The ML-estimated thermal conductivity λ of MnSi2 [P6222] is 10.6 W/(m K).